Te0.43Sb0.43Ge0.14 glass
functional: ML-r²SCAN+rVV10
remark: a learned potential made the glass
ρ: 5.84 g/cm3

Al0.35Sn0.23Mg0.21Hf0.21O1.61 glass
functional: ML-r²SCAN+rVV10
remark: a learned potential made the glass
ρ: 5.71 g/cm3

amorphous Si88Cu12 oxynitride with 10% N
functional: ML-r²SCAN+rVV10
remark: a learned potential made the glass
ρ: 2.53 g/cm3

SnSiOx glass (Sn:Si = 83:17)
functional: ML-r²SCAN+rVV10
remark: a learned potential made the glass
ρ: 5.83 g/cm3

amorphous Si44Ge10S46
functional: ML-r²SCAN+rVV10
remark: a learned potential made the glass
ρ: 2.38 g/cm3

amorphous La73B20Ca7
functional: ML-r²SCAN
remark: a learned potential made the glass
ρ: 5.63 g/cm3

Te0.55Al0.45 glass
functional: ML-r²SCAN+rVV10
remark: a learned potential made the glass
ρ: 4.50 g/cm3

amorphous Zn59Sn29Mo12 oxide
functional: ML-r²SCAN+rVV10
remark: a learned potential made the glass
ρ: 6.11 g/cm3

amorphous Ag11Te71Se18
functional: ML-r²SCAN+rVV10
remark: a learned potential made the glass
ρ: 6.03 g/cm3

La0.77Si0.11Hf0.08Zr0.04Ox glass
functional: ML-r²SCAN+rVV10
remark: a learned potential made the glass
ρ: 6.18 g/cm3

Te0.68Sb0.14In0.13Ge0.05 glass
functional: ML-r²SCAN+rVV10
remark: a learned potential made the glass
ρ: 5.78 g/cm3

Co0.92Sn0.08 glass
functional: ML-r²SCAN
remark: a learned potential made the glass
ρ: 8.92 g/cm3

Si0.4Ta0.35B0.25O2.05 glass
functional: ML-r²SCAN+rVV10
remark: a learned potential made the glass
ρ: 4.20 g/cm3

Si0.5Ni0.33Nb0.11B0.06 glass
functional: ML-r²SCAN
remark: a learned potential made the glass
ρ: 5.88 g/cm3

amorphous Ta76Mg24 oxide
functional: ML-r²SCAN+rVV10
remark: a learned potential made the glass
ρ: 7.13 g/cm3

hafnium yttrium oxynitride glass (Hf0.92Y0.08O1.734N0.151)
functional: ML-r²SCAN+rVV10
remark: a learned potential made the glass
ρ: 9.30 g/cm3

amorphous As80Mg20 oxide
functional: ML-r²SCAN+rVV10
remark: a learned potential made the glass
ρ: 4.02 g/cm3

Si0.57Y0.32Al0.11O1.78 glass
functional: ML-r²SCAN+rVV10
remark: a learned potential made the glass
ρ: 3.40 g/cm3

melt-quenched amorphous B14Fe68P18
functional: ML-r²SCAN
remark: a learned potential made the glass
ρ: 6.89 g/cm3

amorphous In62Pb19Zn14Si5 oxide
functional: ML-r²SCAN+rVV10
remark: a learned potential made the glass
ρ: 6.85 g/cm3

B0.7K0.2Si0.1O1.35 glass
functional: ML-r²SCAN+rVV10
remark: a learned potential made the glass
ρ: 2.10 g/cm3

amorphous Bi73Sn23Al4 oxynitride with 33% N
functional: ML-r²SCAN+rVV10
remark: a learned potential made the glass
ρ: 7.69 g/cm3

amorphous Zn40In27W18S15 oxide
functional: ML-r²SCAN+rVV10
remark: a learned potential made the glass
ρ: 5.80 g/cm3

Sn0.71K0.16Al0.13O1.7 glass
functional: ML-r²SCAN+rVV10
remark: a learned potential made the glass
ρ: 5.65 g/cm3